Surrogate-model predictions

ML-r2SCAN+rVV10 run on Pm-3m TiRu(110) on Fm-3m CaF2(110) (remark: this method failed a lab check: work of separation) finished: interfacial work of separation = 0.94 J/m²
ML-r2SCAN+rVV10 run on Si3N4 (10−10) (α-silicon nitride structure)/Ir (001) interface (remark: this method failed its lab check) finished: interfacial work of separation = 3.17 J/m²
ML-r2SCAN+rVV10 run on Fddd Ag2SO4 (011)/Pnma CaSnO3 (100) interface finished: interfacial work of separation = 1.16 J/m²
ML-r2SCAN+rVV10 run on Ni2Si (210) (Co2Si structure)/Be (0001) interface (remark: this method has passed no lab check, and failed one on pairs that react) finished: interfacial work of separation = 3.78 J/m²
ML-r2SCAN+rVV10 run on Pm-3m TiRe(100) on I4/mmm SrGa4(103) finished: interfacial work of separation = 3.29 J/m²
ML-r2SCAN+rVV10 run on P-6m2 WC (10-10)/Ibam V6Si5 (010) interface finished: interfacial work of separation = 4.28 J/m²
ML-r2SCAN+rVV10 run on Pmn21 Ag3PS4(010) on R-3m SnSb2Te4(0001) finished: interfacial work of separation = 0.28 J/m²
ML-r2SCAN+rVV10 run on ZnTiO3 (10−14) (ilmenite structure)/Au (001) interface (remark: this method failed a lab check: a work of adhesion's change between two substrates) finished: interfacial work of separation = 0.78 J/m²
ML-r2SCAN+rVV10 run on Fd-3m ZrW2 (100)/P42/n Zr3Ge (100) interface finished: interfacial work of separation = 4.67 J/m²
ML-r2SCAN+rVV10 run on ZnO (11−20) (wurtzite structure)/Sc (0001) interface (remark: this method failed a lab check: a work of adhesion's change between two substrates) finished: interfacial work of separation = 3.77 J/m²
ML-r2SCAN+rVV10 run on I4/mcm W5Si3 (110)/P4/mmm TiAl (101) interface finished: interfacial work of separation = 4.08 J/m²
ML-r2SCAN+rVV10 run on Fm-3m Pt(111) on P-3m1 BaMg2Bi2(0001) (remark: this method failed a lab check: work of separation) finished: interfacial work of separation = 2.35 J/m²
ML-r2SCAN+rVV10 run on P-4m2 InGaAs2 (100) [zincblende (110)]/Cmc21 BaMgF4 (010) interface finished: interfacial work of separation = 0.61 J/m²
ML-r2SCAN+rVV10 run on I-42m Cu2CdSnTe4 (101)/I41/amd TbPO4 (100) interface finished: interfacial work of separation = 0.39 J/m²
ML-r2SCAN+rVV10 run on Im-3m Ta (110)/Pnma BeAl2O4 (010) interface (remark: this method failed a lab check: work of separation) finished: interfacial work of separation = 1.52 J/m²
ML-r2SCAN+rVV10 run on Pnma PtGe (011)/Fm-3m PaN (111) interface finished: interfacial work of separation = 3.69 J/m²
ML-r2SCAN+rVV10 run on Pm-3m YAg (110)/P4/mbm KAlF4 (001) interface (remark: this method failed a lab check: work of separation) finished: interfacial work of separation = 0.33 J/m²
ML-r2SCAN+rVV10 run on P-3m1 Ag2BaS2 (10-11)/Fm-3m PbS (100) interface finished: interfacial work of separation = 0.66 J/m²
ML-r2SCAN+rVV10 run on Fm-3m Cu (110)/I4/mmm Sr3Ti2O7 (001) interface (remark: this method failed a lab check: work of separation) finished: interfacial work of separation = 1 J/m²
ML-r2SCAN+rVV10 run on Pnma Pd3B (001)/P-4m2 InGaP2 (100) [zincblende (110)] interface (remark: this method failed a lab check: work of separation) finished: interfacial work of separation = 2.08 J/m²
ML-r2SCAN+rVV10 run on Pmmn CuTe (001)/Pm-3n V3Si (111) interface finished: interfacial work of separation = 2.38 J/m²
ML-r2SCAN+rVV10 run on I4/mcm Mo5Si3(110) on I4/mmm Mn2Au(103) finished: interfacial work of separation = 3.21 J/m²
ML-r2SCAN+rVV10 run on P4/mbm Mo3B2 (201)/C2/m Ni3Sn4 (001) interface finished: interfacial work of separation = 2.81 J/m²
ML-r2SCAN+rVV10 run on P4/mbm Mo3B2 (201)/R3m GeTe (11-20) interface (remark: this method failed a lab check: work of separation) finished: interfacial work of separation = 2.29 J/m²